Estimated by a model fitted to DFT

P-3m1 PtSe2(0001) on P-3m1 Ac2O3(0001) by ML-estimated r2SCAN+rVV10 (remark: this method failed a lab check: work of separation) -> interface separation energy 0.84 J/m2